Machine-learning estimates, not calculations

At the ML-r2SCAN+rVV10 level, a film of Rh(001) on MgCO3(10−14) (calcite structure) (remark: this method failed a lab check: a work of adhesion's change between two substrates) shows an interfacial cleavage energy of 0.71 J/m2.
According to ML-r2SCAN+rVV10, cubic TmTl(111) on top of hexagonal CdSe(0001)A (remark: this method failed a lab check: work of separation) has a work of separation (WoS) of 1.78 J/m2.
At the ML-r2SCAN+rVV10 level, trigonal Ta2C(0001) on top of orthorhombic CoGe2(110) shows a work of separation (WoS) of 4.83 J/m2.
According to ML-r2SCAN+rVV10, tetragonal V3B2(100) on top of cubic Li3NbO4(100) (remark: this method failed a lab check: work of separation) has a work of separation (WoS) of 2.13 J/m2.
At the ML-r2SCAN+rVV10 level, Fm-3m Ca(110) on R-3m Ba3P2O8(0001) (remark: this method failed a lab check: work of separation) shows a work of separation (WoS) of 0.6 J/m2.
According to ML-r2SCAN+rVV10, P-6m2 WN(10-12) on P4/mmm TiAlN2(001) [rock salt (100)] has a work of separation (WoS) of 4.35 J/m2.
According to ML-r2SCAN+rVV10, trigonal Ti2O(01-11) on top of tetragonal In(001) has a work of separation (WoS) of 2.02 J/m2.
At the ML-r2SCAN+rVV10 level, cubic Co(100) on top of trigonal SrGeTeO6(11-20) (remark: this method failed a lab check: work of separation) shows a work of separation (WoS) of 2.15 J/m2.
According to ML-r2SCAN+rVV10, orthorhombic NiSi(001) on top of cubic Al(111) has a work of separation (WoS) of 2.29 J/m2.
According to ML-r2SCAN+rVV10, cubic LaSe(100) on top of tetragonal Hf5Te4(110) has a work of separation (WoS) of 0.84 J/m2.
At the ML-r2SCAN+rVV10 level, orthorhombic Bi2MoO6(110) on top of cubic ZnSe(100) shows a work of separation (WoS) of 0.55 J/m2.
At the ML-r2SCAN+rVV10 level, tetragonal Ta5Si3(110) on top of cubic V3Sb(110) shows a work of separation (WoS) of 5.22 J/m2.
According to ML-r2SCAN+rVV10, hexagonal Cr2AlC(0001) on top of monoclinic Ca3V2O8(100) (remark: this method failed a lab check: work of separation) has a work of separation (WoS) of 1.43 J/m2.
At the ML-r2SCAN+rVV10 level, cubic TbAs(100) on top of tetragonal Cs2HgO2(001) (remark: this method failed a lab check: work of separation) shows a work of separation (WoS) of 0.37 J/m2.
At the ML-r2SCAN+rVV10 level, cubic TaN(100) on top of orthorhombic Pd3S(110) shows a work of separation (WoS) of 2.53 J/m2.
At the ML-r2SCAN+rVV10 level, R-3c ScBO3(10-14) on I4122 CdAs2(110) shows a work of separation (WoS) of 0.49 J/m2.
According to ML-r2SCAN+rVV10, cubic Mg2Si(110) on top of cubic NaF(100) has a work of separation (WoS) of 0.47 J/m2.
According to ML-r2SCAN+rVV10, tetragonal Pd4Se(001) on top of orthorhombic Ru4Si3(001) has a work of separation (WoS) of 3.92 J/m2.
At the ML-r2SCAN+rVV10 level, cubic Co2MnSn(100) on top of cubic Na2Se(111) (remark: this method failed a lab check: work of separation) shows a work of separation (WoS) of 0.87 J/m2.
According to ML-r2SCAN+rVV10, a film of Mo(110) on PbO(001) (litharge structure) (remark: this method failed a lab check: a work of adhesion's change between two substrates) has an interfacial cleavage energy of 0.96 J/m2.
At the ML-r2SCAN+rVV10 level, a film of Zn(0001) on MgAl2O4(001) (spinel structure) (remark: this method failed a lab check: a work of adhesion's change between two substrates) shows an interfacial cleavage energy of 0.43 J/m2.
At the ML-r2SCAN+rVV10 level, hexagonal Ti2GaN(0001) on top of cubic NiSi2(110) shows a work of separation (WoS) of 4.28 J/m2.
According to ML-r2SCAN+rVV10, a film of Sr(111) on TaN(10−11) (ε-TaN structure) (remark: this method has passed no lab check, and failed one on pairs that react) has an interfacial cleavage energy of 1.98 J/m2.
According to ML-r2SCAN+rVV10, cubic HfO2(111) on top of cubic Rb2TeCl6(111) has a work of separation (WoS) of 0.37 J/m2.
At the ML-r2SCAN+rVV10 level, R-3m HgIn(10-14) on Fd-3m LaMg2(111) shows a work of separation (WoS) of 2.27 J/m2.
At the ML-r2SCAN+rVV10 level, Pd(001) on LiNbO3(11−20) (lithium niobate structure) (remark: this method failed a lab check: a work of adhesion's change between two substrates) shows an interfacial cleavage energy of 1.04 J/m2.
At the ML-r2SCAN+rVV10 level, cubic NdZn(110) on top of rhombohedral InF3(0001) (remark: this method failed a lab check: work of separation) shows a work of separation (WoS) of 2.37 J/m2.
At the ML-r2SCAN+rVV10 level, orthorhombic Cr3C(001) on top of orthorhombic NiSi(011) shows a work of separation (WoS) of 5.05 J/m2.
According to ML-r2SCAN+rVV10, hexagonal Ti2GaN(0001) on top of hexagonal Be(10-10) has a work of separation (WoS) of 4.63 J/m2.
At the ML-r2SCAN+rVV10 level, tetragonal Gd2BiO2(103) on top of hexagonal Co(10-10) shows a work of separation (WoS) of 2.11 J/m2.
At the ML-r2SCAN+rVV10 level, Co(0001) on MoN(10−10) (δ-MoN structure) (remark: this method has passed no lab check, and failed one on pairs that react) shows an interfacial cleavage energy of 3.08 J/m2.
According to ML-r2SCAN+rVV10, hexagonal Ru(10-11) on top of cubic Ti3AlN(110) has a work of separation (WoS) of 5.46 J/m2.